Predictions of a model fitted to DFT for possibly hypothetical materials.

| Formula | Space group | System | Theory | Remark | Result |
|---|---|---|---|---|---|
| C10H11BrO2 | P21 | - | ML-r2SCAN+rVV10 | - | estimated VBM–CBM gap 3.72 eV |
| Hf3TiV8 | Cm | (20-1) face | ML-r²SCAN | - | energy of hydrogen adsorption with the regularized-restored SCAN (r²SCAN) functional -1.16 eV |
| RuNbB4 | P6/mmm | - | ML-r²SCAN | - | unscreened plasma frequency 5.98 eV |
| K3LiHf2S6 | C2/m | - | ML-r²SCAN | - | E_form -1.77 eV per atom |
| AgAlS2 | I-42d | N on S's site | ML-r2SCAN with HSE06 band edges | further charges may be stable | (0/-) acceptor level above the valence band 0.88 eV |
| ZrCo2B2 | I4/mmm | (210) face | ML-RPBE | - | hydrogen adsorption energy calculated with the RPBE functional -0.64 eV |
| Ta2AgF12 | P-1 | (011) face, from the bulk band edges | ML-HSE06 | - | ionization energy 10.91 eV |
| Ba2ScIn9RuRh2 | P4/mmm | (112) face | ML-RPBE | - | oxygen adsorption energy calculated with the RPBE functional -0.88 eV |
| TlNi2Te2 | I4/mmm | - | ML-r²SCAN | - | room-temperature resistivity 47 μΩ cm |
| junction between Si1−xGex (x = 0.65625) and InxGa1−xAs (x = 0.4375) on a (001) GaAs substrate | - | - | ML-HSE06+SOC | this method failed a lab check | hole barrier from Si0.34375Ge0.65625 into In0.4375Ga0.5625As 0.15 eV |
| CaMg8Cd3S12 | P1 | - | ML-HSE06 | - | high-frequency dielectric constant ε_∞ 4.05 |
| tetragonal Hf3Ge2(100) contact on tetragonal ScVO4(101) | - | - | ML-r2SCAN+rVV10 with HSE06 band edges | this method failed a lab check | E_c − E_F at the interface 0.28 eV |
| Ca3MgCdO5 | Cm | - | ML-r²SCAN | - | B_0 130 GPa |
| Rb3Ni3C6Br3N2O4 | I4/mmm | - | ML-r²SCAN | - | effective mass (holes) 1.83 m0 |
| Hf0.81La0.11Al0.08O1.013N0.595 glass | - | - | ML-r2SCAN+rVV10 | a learned potential made the glass | Young's modulus of elasticity 148 GPa |
| Ba2GeO4 | P21/c | Ba vacancy diffusion, ion charge: 2, path: the easiest | ML-r2SCAN on a learned potential's paths | - | migration energy barrier 1.55 eV |